1. Bi (0001) on an YPO4 (100) substrate: ML-r²SCAN+rVV10 with HSE06 band edges n-type Schottky barrier 3.52 eV
2. Pd (001) on a MgCO3 (10−14) substrate: ML-r²SCAN+rVV10 with HSE06 band edges n-type Schottky barrier 3.13 eV
3. W (110) on a KTaO3 (110) substrate: ML-r²SCAN+rVV10 with HSE06 band edges n-type Schottky barrier -0.30 eV
4. Au(111) on Mg-ended KMgF3(001) (cubic perovskite structure): ML-r²SCAN+rVV10 with HSE06 band edges n-type Schottky barrier 5.48 eV
5. Be (0001) on a PbWO4 (101) substrate: ML-r²SCAN+rVV10 with HSE06 band edges n-type Schottky barrier 2.37 eV
6. Nb (110) on a MgTiO3 (0001) substrate: ML-r²SCAN+rVV10 with HSE06 band edges n-type Schottky barrier 0.50 eV
7. Cd (0001) on an α-cristobalite-structured SiO2 (111) substrate: ML-r²SCAN+rVV10 with HSE06 band edges n-type Schottky barrier 4.55 eV
8. Pd (111) on a LaPO4 (010) substrate: ML-r²SCAN+rVV10 with HSE06 band edges n-type Schottky barrier 4.29 eV
9. Be (0001) on a Li2SiO3 (100) substrate: ML-r²SCAN+rVV10 with HSE06 band edges n-type Schottky barrier 4.68 eV
10. Rh (111) on a Ca-terminated CaZrO3 (010) substrate: ML-r²SCAN+rVV10 with HSE06 band edges n-type Schottky barrier 2.37 eV
11. Ir(001) on BeAl2O4(101) (olivine structure): ML-r²SCAN+rVV10 with HSE06 band edges n-type Schottky barrier 4.94 eV
12. La(001) on LaScO3(001) (orthorhombic perovskite structure): ML-r²SCAN+rVV10 with HSE06 band edges n-type Schottky barrier 1.30 eV